Estimated by a model fitted to DFT

{"compound": "YZn (110) on a Pt (100) substrate", "method": "ML-r²SCAN+rVV10", "work of interfacial separation [J/m^2]": 4.95}